# Neural-network predictions for real and hypothetical materials (not first-principles results)

Calculations on Cu(001) on a Hf-ended aluminium diboride-type HfB2(0001) substrate with ML-r2SCAN+rVV10 (remark: this method failed a lab check) yield a work of separation of 4.3 J/m².
Calculations on Ag(001) on a scheelite-type BaWO4(101) substrate with ML-r2SCAN+rVV10 (remark: this method failed a lab check) yield a work of separation of 0.4 J/m².
Calculations on Bi(0001) on a thortveitite-type Sc2Si2O7(111) substrate with ML-r2SCAN+rVV10 (remark: this method failed a lab check) yield a work of separation of 0.3 J/m².
Calculations on CoAl(110) on a CrB-type TaB(111) substrate with ML-r2SCAN+rVV10 (remark: this method failed a lab check) yield a work of separation of 4.3 J/m².
With ML-r2SCAN+rVV10, we obtain for Rh(001) on a molybdenum disilicide-type MoSi2(101) substrate (remark: this method failed a lab check) a work of separation of 5.1 J/m².
Calculations on Rh(001) on a TaN(11−20) (ε-TaN type) substrate with ML-r2SCAN+rVV10 (remark: this method failed a lab check) yield a work of separation of 3.4 J/m².
Calculations on CuAu(101) on an α-MoB-type MoB(110) substrate with ML-r2SCAN+rVV10 (remark: this method failed a lab check) yield a work of separation of 2.9 J/m².
Calculations on Sn(100) on TaSi2(10−11) (C40 structure) with ML-r2SCAN+rVV10 (remark: this method failed a lab check) yield a work of separation of 1.8 J/m².
Calculations on TiN(001) on LaGaO3(100) (orthorhombic perovskite structure) with ML-r2SCAN+rVV10 (remark: this method failed a lab check) yield a work of separation of 1.5 J/m².
Calculations on Ir(001) on a N-ended antiperovskite-type Ti3AlN(111) substrate with ML-r2SCAN+rVV10 (remark: this method failed a lab check) yield a work of separation of 5.4 J/m².
With ML-r2SCAN+rVV10, we obtain for Re(0001) on ThO2(111) (fluorite structure) (remark: this method failed a lab check) a work of separation of 1.3 J/m².
Calculations on CuAu(101) on a rutile-type MgF2(101) substrate with ML-r2SCAN+rVV10 (remark: this method failed a lab check) yield a work of separation of 0.5 J/m².
With ML-r2SCAN+rVV10, we obtain for Be(0001) on V-ended V3Si(001) (A15 structure) (remark: this method failed a lab check) a work of separation of 3.7 J/m².
Calculations on Pb(111) on an orthorhombic perovskite-type YAlO3(010) substrate with ML-r2SCAN+rVV10 (remark: this method failed a lab check) yield a work of separation of 1.2 J/m².
With ML-r2SCAN+rVV10, we obtain for Ni(111) on a fluorite-type BaF2(110) substrate (remark: this method failed a lab check) a work of separation of 0.5 J/m².
Calculations on TiN(001) on a matlockite-type BiOCl(001) substrate with ML-r2SCAN+rVV10 (remark: this method failed a lab check) yield a work of separation of 0.5 J/m².